Calculated results with some random noise added

Within approximate HSE06, the La(Hf)-Sr(Hf) complex in HfZrO4 (hafnium zirconate) in Pc, no. 7 (ordered alloy structure) is found to have a complex binding energy for EF at midgap (energy released on pairing) of -0.68 eV. Within approximate HSE06, the Hf(Si)-Si(N) complex in beta-trisilicon tetranitride is found to have a complex binding energy for Hf(Si)^0 + Si(N)^0 → (Hf(Si)-Si(N))^0 (energy released on pairing) of 0.63 eV. Within approximate HSE06, the Si(Ge)-H(i) complex in rutile germanium(IV) oxide in P42/mnm, no. 136 is found to have a complex binding energy for EF at midgap (energy released on pairing) of -0.09 eV. The N(O)-F(i) complex in α-quartz silicon(IV) oxide in P3221, no. 154 was studied in approximate HSE06 (remark: N_O–F_i can rearrange into a lower defect; F_i can rearrange into a lower defect), where its complex binding energy for N(O)^-1 + F(i)^-1 → (N(O)-F(i))^-2 (energy released on pairing) equals -1.41 eV. The Si(Al)-V(Al) complex in θ-aluminum(III) oxide was studied in approximate HSE06 (remark: the host may rearrange around Si_Al–v_Al(-1)), where its complex binding energy for Si(Al)^+1 + V(Al)^-2 → (Si(Al)-V(Al))^-1 (energy released on pairing) equals 1.07 eV. The Sn(Ga)-Ti(Ga) complex in monoclinic gallium sesquioxide was studied in approximate HSE06, where its complex binding energy for Sn(Ga)^+1 + Ti(Ga)^+1 → (Sn(Ga)-Ti(Ga))^+2 (energy released on pairing) equals -0.38 eV. Within approximate HSE06, the Sc(Hf)-W(Hf) complex in monoclinic hafnium(IV) oxide in P21/c, no. 14 is found to have a complex binding energy for Sc(Hf)^-1 + W(Hf)^0 → (Sc(Hf)-W(Hf))^-1 (energy released on pairing) of 0.03 eV. The Al(Zr)-N(O) complex in m-zirconium(IV) oxide was studied in approximate HSE06 (remark: Al_Zr–N_O(+6) has rearranged away from the named sites; Al_Zr–N_O(+6) may not be converged; the host may rearrange around Al_Zr(+1)), where its complex binding energy for Fermi level at the host's own trapped hole's level (energy released on pairing) equals 3.48 eV. Within approximate HSE06, the B(Si)-H(i) complex in HfSiO4 (hafnium(IV) silicate) in I41/amd, no. 141 is found to have a complex binding energy for EF at the CBM (energy released on pairing) of -0.76 eV. Within approximate HSE06, the Sn(Si)-Cr(i) complex in diamond cubic elemental silicon in Fd-3m, no. 227 is found to have a complex binding energy for EF at the VBM (energy released on pairing) of -0.09 eV. The H(i)-H(i) complex in 4H-carborundum was studied in approximate HSE06, where its complex binding energy for H(i)^-1 + H(i)^+1 → (H(i)-H(i))^0 (energy released on pairing) equals 1.85 eV. The V(Se)-V(W) complex in 2H-tungsten(IV) selenide in P63/mmc, no. 194 was studied in approximate HSE06 (remark: the host may rearrange around v_Se–v_W(-2)), where its complex binding energy for V(Se)^0 + V(W)^-2 → (V(Se)-V(W))^-2 (energy released on pairing) equals 2.24 eV. Within approximate HSE06, the Ga(Ge)-V(Ge) complex in diamond-cubic germanium is found to have a complex binding energy for Ga(Ge)^-1 + V(Ge)^0 → (Ga(Ge)-V(Ge))^-1 (energy released on pairing) of 0.1 eV. Within approximate HSE06, N on C's site next to P on C's site in C in Fd-3m is found to have a complex binding energy for N(C)^+1 + P(C)^+1 → (N(C)-P(C))^+2 (energy released on pairing) of -0.55 eV. Within approximate HSE06, the H(i)-H(i) complex in hexagonal lanthanum sesquioxide in P-3m1, no. 164 is found to have a complex binding energy for H(i)^-1 + H(i)^-1 → (H(i)-H(i))^-2 (energy released on pairing) of -0.04 eV. Within approximate HSE06, the Mg(B)-Mg(B) complex in zinc-blende boron nitride is found to have a complex binding energy for Mg(B)^-1 + Mg(B)^-1 → (Mg(B)-Mg(B))^-2 (energy released on pairing) of -1.16 eV. Within approximate HSE06, the Al(Y)-Ge(Y) complex in bixbyite yttrium sesquioxide is found to have a complex binding energy for Al(Y)^+1 + Ge(Y)^+1 → (Al(Y)-Ge(Y))^+2 (energy released on pairing) of 0.69 eV. Se on S's site next to W on Mo's site in 2H-MoS2 in P63/mmc was studied in approximate HSE06, where its complex binding energy for neutral pair from neutral constituents (energy released on pairing) equals 0.24 eV. Within approximate HSE06, the C(N)-V(N) complex in wurtzite gallium mononitride is found to have a complex binding energy for neutral pair from neutral constituents (energy released on pairing) of 2.61 eV. The Ge(In)-N(O) complex in bixbyite diindium trioxide in Ia-3, no. 206 was studied in approximate HSE06, where its complex binding energy for Ge(In)^+1 + N(O)^+2 → (Ge(In)-N(O))^+3 (energy released on pairing) equals 0.49 eV. Within approximate HSE06, the Li(Al)-O(N) complex in wurtzite aluminium nitride is found to have a complex binding energy for neutral pair from neutral constituents (energy released on pairing) of 5.51 eV. The Al(Zn)-Cl(Te) complex in zinc-blende ZnTe was studied in approximate HSE06 (remark: the host may rearrange around Al_Zn–Cl_Te(0); Al_Zn–Cl_Te can rearrange into a lower defect), where its complex binding energy for neutral pair from neutral constituents (energy released on pairing) equals 1.71 eV.